formula & space group & system & functional & remark & result \\
\hline
fcc chromium & - & dilute solid solution of calcium & ML-r2SCAN & - & heat of solution with respect to the pure elemental solute 3.71 eV \\
tetragonal LaIn2AgLi2Te6 & I-42d & - & ML-r2SCAN & - & bulk modulus K 32.4 GPa \\
orthorhombic ZnRb2H4 & Pnma & (101) slab, from the bulk band edges & ML-r2SCAN & - & ionisation energy 4.69 eV \\
cubic iron mononitride & F-43m & V_{Fe}[0] defect, Fe-rich conditions & ML-r2SCAN & - & energy of formation 3.93 eV \\
crystalline ZrAlN2/a-Al2O3, with 2 interfacial O atoms per nm² & - & - & ML-r2SCAN & a learned potential made the glass & work per unit area to separate the interface without relaxation 3.31 J/m² \\
N in Co at 700 K & - & - & ML-r2SCAN & - & free energy of solute segregation to grain boundaries -0.61 eV \\
CaTiO3 (100) [P4mm]/KTbS2 (10-14) [R-3m] heterojunction & - & - & ML-r2SCAN+rVV10 with HSE06 band edges & 4f levels left out & valence band offset Ev(CaTiO3) − Ev(KTbS2) -1.62 eV \\
trigonal La10Ca4Cs4Te15 & P-3m1 & (0001) slab & ML-r2SCAN+rVV10 & - & γ_surf 0.28 J/m² \\
Sr3BiN (110) [Pm-3m]/Nb2Se5 (001) [P21/m] heterojunction & - & - & ML-r2SCAN+rVV10 with HSE06 band edges & - & valence band offset Ev(Sr3BiN) − Ev(Nb2Se5) 0.55 eV \\
Re (0001) in contact with RuO2 (110) & - & - & ML-r2SCAN+rVV10 & this method failed a lab check & work of separation W_sep 2.99 J/m² \\
cubic cadmium indium sulfide & Fd-3m & - & ML-r2SCAN & - & r2SCAN electronic dielectric constant 6.36 \\
MnAu3Sn4 & P-3m1 & (10-13) surface & ML-RPBE & - & adsorption energy of atomic hydrogen at the GGA-RPBE level 0.18 eV \\
Ca3Fe13O20 & P21212 & O migration by the vacancy mechanism, charge: -2, path: the easiest & ML-r2SCAN+U on a learned potential's paths & - & migration energy barrier 0.80 eV \\
tetragonal MoNb2Hf & P4/mmm & (111) slab & ML-r2SCAN & - & work function 4.28 eV \\
CsSnSe3 & P-1 & As on Se's site & ML-HSE06 & further charges may be stable & (+/0) thermodynamic transition level above the valence band edge 0.98 eV \\
film of TaAs (001) [I41md] on BeO (10-10) [P63mc] & - & - & ML-r2SCAN+rVV10 & this method failed a lab check & work of separation W_sep 1.52 J/m² \\